ML-r²SCAN+rVV10 predicts that amorphous Ti48La29Si23 oxide (remark: a learned potential made the glass) has a Young's modulus of 93 GPa.

ML-r²SCAN gives amorphous Ni72B28 (remark: a learned potential made the glass; the modulus is about 15% above a fully relaxed glass's) a Young's modulus of 145 GPa.

ML-r²SCAN+rVV10 gives glassy Al0.86B0.14O0.6N0.6 (remark: a learned potential made the glass) a Young's modulus of 190 GPa.

ML-r²SCAN+rVV10 gives amorphous Au45H45C10 at 2.449 g/cm³ (remark: a learned potential made the glass) a Young's modulus of 112 GPa.

ML-r²SCAN+rVV10 predicts that amorphous In59Ti41 oxide (remark: a learned potential made the glass) has a Young's modulus of 112 GPa.

ML-r²SCAN+rVV10 predicts that glassy Se63Ge19Te18 (remark: a learned potential made the glass) has a Young's modulus of 14.6 GPa.

ML-r²SCAN+rVV10 gives glassy Ta2O5–SrO–Y2O3–Al2O3 (34.8 mol% Ta2O5, 58.2 mol% SrO, 5.7 mol% Y2O3, 1.4 mol% Al2O3) (remark: a learned potential made the glass) a Young's modulus of 72 GPa.

ML-r²SCAN+rVV10 predicts that amorphous Si86Hf14 oxynitride with 56% N (remark: a learned potential made the glass) has a Young's modulus of 166 GPa.

ML-r²SCAN+rVV10 gives amorphous Hf61Sb39 oxide (remark: a learned potential made the glass) a Young's modulus of 117 GPa.

ML-r²SCAN predicts that melt-quenched amorphous Fe49Y27Si24 (remark: a learned potential made the glass; the modulus is about 15% above a fully relaxed glass's) has a Young's modulus of 93 GPa.

ML-r²SCAN+rVV10 predicts that amorphous Si40La32B28 oxide (remark: a learned potential made the glass) has a Young's modulus of 65 GPa.

ML-r²SCAN+rVV10 gives glassy Lu2O3–P2O5 (54 mol% Lu2O3, 46 mol% P2O5) (remark: a learned potential made the glass) a Young's modulus of 80 GPa.

ML-r²SCAN+rVV10 gives glassy P50Se42S8 (remark: a learned potential made the glass) a Young's modulus of 15.9 GPa.

ML-r²SCAN+rVV10 gives glassy SnO2-MgO (molar ratio 85:15) (remark: a learned potential made the glass) a Young's modulus of 129 GPa.

ML-r²SCAN+rVV10 predicts that glassy ZnO–GeO2–Ga2O3 (64.5 mol% ZnO, 28 mol% GeO2, 7.5 mol% Ga2O3) (remark: a learned potential made the glass) has a Young's modulus of 86 GPa.

ML-r²SCAN+rVV10 predicts that glassy Y2O3–GeO2–SiO2–MgO (30.7 mol% Y2O3, 43.1 mol% GeO2, 18.3 mol% SiO2, 7.8 mol% MgO) (remark: a learned potential made the glass) has a Young's modulus of 96 GPa.